Approximate values: calculated results with some random noise added.

Our approximate HSE06+SOC estimate of the hole barrier from CdSe₀.₀₆₂₅Te₀.₉₃₇₅ into Cd₀.₆₈₇₅Mg₀.₃₁₂₅S₀.₁₈₇₅Te₀.₈₁₂₅ for the CdTe₀.₉₃₇₅Se₀.₀₆₂₅/Cd₀.₆₈₇₅Mg₀.₃₁₂₅S₀.₁₈₇₅Te₀.₈₁₂₅ heterojunction on CdTe(110) is about 0.18 eV.
Estimated hole barrier from AlAs into GaP₀.₆₂₅Sb₀.₃₇₅ for the AlAs/GaSb₀.₃₇₅P₀.₆₂₅ heterojunction on GaAs(001) (approximate HSE06+SOC): about -1.0 eV.
The approximate HSE06+SOC number for the hole barrier from Zn₀.₃₁₂₅Cd₀.₆₈₇₅S into Ge of the Cd₀.₆₈₇₅Zn₀.₃₁₂₅S/Ge heterojunction on Ge(110) is -1.9 eV.
In the approximate HSE06+SOC description of the Ge₀.₈₇₅Si₀.₁₂₅/Ge₀.₁₂₅Si₀.₈₇₅ heterojunction on Si(001), the hole barrier from Si₀.₁₂₅Ge₀.₈₇₅ into Si₀.₈₇₅Ge₀.₁₂₅ is 0.7 eV.
Turning to In0.625Ga0.375As/InAs0.4375P0.5625 on InP(001), the approximate HSE06+SOC hole barrier from In₀.₆₂₅Ga₀.₃₇₅As into InAs₀.₄₃₇₅P₀.₅₆₂₅ amounts to 0.6 eV.
